Surrogate-model predictions

Formula  Space group  Case  Theory  Remark  Result
zinc-blende ZnTe  -  Fe in interstitial configuration, q = +3  ML-predicted r2SCAN  -  hopping barrier for long-range diffusion 0.72 eV
wurtzite GaN  P63mc  first-neighbour pair formed by C at a site normally held by N and a single Hf atom replacing Ga  ML-predicted HSE06  shallow levels aren't counted  thermodynamic +1/0 level above the valence band 0.32 eV
α-Al2O3  R-3c  Ge on Al's site next to interstitial Ni  surrogate HSE06  -  binding energy (positive if they attract) (Ge_Al(+1) + Ni_i(0) → Ge_Al–Ni_i(+1)) 0.57 eV
tetragonal SrTiO3  I4/mcm  substitutional Be on the Ti site and Ga at a site normally held by Sr side by side  ML-estimated HSE06  -  complex binding energy with E_F at the conduction band's bottom 0.05 eV
monoclinic HfO2  -  single Ti atom replacing Hf as a nearest neighbour of the Co interstitial  surrogate HSE06  -  neutral complex dissociation energy 1.06 eV
YF3  Pnma  Sb migration by the interstitial mechanism, orthorhombic, charge -1  estimated r2SCAN  -  energy barrier for diffusion (excluding formation) 0.61 eV
InGaZnO4  P2/m  N-on-O substitution with Sr occupying one Zn site as its nearest neighbour, an ordered alloy  ML-HSE06  -  neutral complex dissociation energy -0.2 eV
diamond cubic Si  Fd-3m  1NN complex of Ag at a site normally held by Si with an extra Cr atom between lattice sites  ML-predicted HSE06  -  complex binding energy, Ag_Si(-2) + Cr_i(+1) → Ag_Si–Cr_i(-1) 1.64 eV
SiC  F-43m  S_int^-2, 3C  ML-estimated r2SCAN  -  diffusion barrier 1.78 eV
zinc-blende GaAs  -  Cd_Ga-Si_Ga complex  estimated HSE06  -  stabilization energy of the pair in Cd_Ga(-1) + Si_Ga(+1) → Cd_Ga–Si_Ga(0) 0.34 eV
GeO2  P42/mnm  interstitial Br diffusion, rutile, charge -1  surrogate r2SCAN  -  migration energy 0.4 eV
alpha-quartz SiO2  -  single H interstitial immediately neighbouring K at an interstitial site  ML-HSE06  shallow levels aren't counted  ε(0/-2) above the valence band maximum 7.69 eV